Within ML-r2SCAN with hybrid band edges, the InGaP2–a-La0.6Y0.4O0.91N0.39 interface (remark: a learned potential made the glass; this method failed a lab check) is found to have an electron barrier of 0.90 eV.

Within ML-r2SCAN with HSE06 band edges, LaPd5 on Si(110), with segregated Se (remark: this method failed a lab check) is found to have an electron barrier of 0.50 eV.

Within ML-r2SCAN+rVV10, the (010) surface of Sc2AlSnPo3Te (space group Pmmm) is found to have a surface energy of 0.38 J/m².

Sc2MgF8 (space group C2/m) was studied in ML-hybrid DFT (HSE06), where its electronic permittivity equals 2.32.

Within ML-r2SCAN+rVV10, a MgSe(100) [Fm-3m]/BaSb2O6(10-12) [P-31m] stack (remark: this method failed a lab check) is found to have a work of separation of 0.98 J/m².

Within ML-r2SCAN+rVV10, the cadmium selenide(10-12) surface (space group P6_3mc) is found to have an ionization potential of 5.83 eV.

Within ML-HSE06+SOC, the interface of In0.0625Al0.0625Ga0.875P with GaP grown on In0.4375Ga0.5625P(001) (remark: this method failed a lab check) is found to have a hole barrier from the first layer into the second of -0.06 eV.

A neutral vacancy on the C sublattice (V_C) in C5HN7 (space group P2_1/c) (C-rich) was studied in ML-DFT (r2SCAN), where its formation energy equals 0.57 eV.

the lutetium(III) selenide(10-14) surface (space group R-3c) was studied in ML-DFT (r2SCAN), where its surface energy equals 0.60 J/m².

K(110) [Im-3m] deposited on BeTe(110) [F-43m] was studied in ML-r2SCAN+rVV10 with HSE06 band edges (remark: this method failed a lab check), where its electron barrier equals 0.70 eV.

CoLuB2O6 (space group P-1) was studied in ML-r2SCAN+U and HSE06, where its static dielectric constant equals 10.8.

Within ML-DFT (r2SCAN), the Gd2O2BrCl(102) surface (space group P4mm) (from the bulk band edges) is found to have an ionization potential of 6.57 eV.

Within ML-DFT (r2SCAN), Cu19La3Ba3Si5 (space group Cmcm) is found to have a formation energy of -0.24 eV per atom.

Within ML-DFT (r2SCAN), Zr4BeSiFe6 (space group Pmm2) is found to have a resistivity at 300 K of 63 μΩ cm.

Within ML-HSE06+SOC, the interface of In0.25Al0.6875Ga0.0625As0.4375P0.5625 with In0.625Ga0.375As0.0625P0.9375 grown on Al0.25Ga0.75As(110) (remark: this method failed a lab check) is found to have a hole barrier from the first layer into the second of -0.26 eV.

non-crystalline Al0.73Hf0.27O1.64 was studied in ML-DFT (r2SCAN) (remark: a learned potential made the glass), where its static dielectric constant equals 11.4.